Formula  Symmetry  System  Method  Result
Mg3Zn  P63/mmc  -  ML-DFT (r2SCAN)  plasmonic figure of merit −ε′/ε″ at 633 nm 1.5
BaSrNi3Ge2  Pmna  -  ML-DFT (r2SCAN)  minimum plasma frequency 1.0 eV
lithium aluminum fluoride (LiAlF4)  P4/mmm  -  ML-r2SCAN+SOC  coefficient α of the SOC-induced valence-band spin splitting 0.000 eV Å
alpha-MnF4  -  at 300 K  ML-r2SCAN+U  lattice thermal diffusivity 0.9 mm²/s
potassium nickel telluride (K3NiTe2)  Ibam  -  ML-r2SCAN+SOC  coefficient α of the SOC-induced valence-band spin splitting 0.000 eV Å
Fe-Pd-Ga compound Fe2PdGa  F-43m  -  ML-DFT (r2SCAN)  ⟨ω_ph⟩ 173 cm⁻¹
SrNi2TeO6  R3  at 300 K  ML-r2SCAN+U  phonon thermal conductivity for a grain size of 100 nm 3.1 W/(m·K)
VSi8  I4/mmm  -  ML-DFT (r2SCAN)  characteristic Debye temperature Θ 617 K
Y-Ru-Ga compound Y2RuGa8  P4/mmm  -  ML-DFT (r2SCAN)  product of bulk resistivity and mean free path (ρ_0λ) along the optimal axis 14 ×10⁻¹⁶ Ω m²
Na4Li4Si7O18  R-3m  -  ML-hybrid DFT (HSE06)  electronic contribution to the polarizability 30 Å³ per formula unit
Sr2Mg3IrPbO10  Cc  -  ML-r2SCAN shifted to the HSE06 gap  ideal solar cell efficiency for a 0.5 μm thick absorber with direct absorption only 24 %
ScSeF  Pmn21  -  ML-hybrid DFT (HSE06)  net magnetic moment μ 0.00 μB/atom
Ge3Pt2Cu6  R-3m  -  ML-DFT (r2SCAN)  abs. cross section per particle volume (small sphere in water, 700–1350 nm) 3.7 μm²/μm³
yttrium indium tin sulfide (YInSnS4)  P21  -  ML-r2SCAN+rVV10 and r2SCAN  piezoelectric stress coefficient e_33 maximized over crystal orientation 0.5 C/m2
La-Ga compound LaGa  Cmcm  -  ML-DFT (r2SCAN)  phonon free energy F_ph(600 K) -226 meV atom⁻¹
AgS  R-3m  -  ML-r2SCAN+rVV10  crystal binding energy relative to isolated atoms 3.1 eV per atom
Cu5Te5Hf2  C2/m  -  ML-DFT (r2SCAN)  imaginary part of the dielectric constant due to interband transitions at 1 eV 7
ScAs2Bi  Cmcm  -  ML-DFT (r2SCAN)  characteristic Debye temperature Θ 237 K
SrCa3Ta18B6Ru8  P-4  -  ML-DFT (r2SCAN)  DOS at the Fermi level 0.49 per eV per atom
Zr-Rh-Sn compound ZrRh36Sn23  R3  -  ML-DFT (r2SCAN)  mean ε2 over 800–2500 nm (interband only, no Drude term) 41
calcium manganese ruthenium oxide (Ca2MnRuO6)  Cm  -  ML-DFT (r2SCAN)  transverse acoustic velocity 3.9 km/s
cesium rubidium magnesium bromide (Cs7Rb3Mg3Br16)  Pc  -  ML-r2SCAN+rVV10  phonon free energy F_ph(200 K) -33 meV atom⁻¹
Ca2Mn4ZnSn2F18  P-1  -  ML-r2SCAN+U  Curie-Weiss temperature θ_CW -20 K
potassium rubidium zinc hydride (K2RbZnH5)  P4/mmm  -  ML-r2SCAN shifted to the HSE06 gap  direct optical absorption coefficient α at λ = 589 nm 0 per μm